Machine-learning estimates, not calculations

* baddeleyite-type HfO2, complex of a Br atom occupying an O site and a C_O substitution: estimated HSE06 (remark: shallow levels aren't counted) (+3/+2) level measured from the valence band maximum 2.58 eV